ML-HSE06 predicts that La replacing Ca in Ca3 O1 Sn1 in Pm3̄m (remark: further charges may be stable) has an Ec − ε(+1/0) of 0.0 eV.

ML-r²SCAN+rVV10 predicts that P-6m2 WN(0001) on C2/m Nb6C5(021) has a work function difference (WN minus Nb₆C₅) of 1.6 eV.